A fitted model's guesses for real and hypothetical materials:

Na3LiF4 (Pm-3m), (100) surface | ML-DFT-r2SCAN | ionization energy: 7.08 eV
TiGaGeN3 (Cc), (010) surface | ML-DFT-r2SCAN | ionization energy: 4.90 eV
MgBe13Te14 (P3, No. 143), (0001) facet | ML-r2SCAN+rVV10 | ionization energy: 5.32 eV
Sn3(BO3)2 (C2/m, No. 12), (001) facet | ML-DFT-r2SCAN | ionization energy: 5.28 eV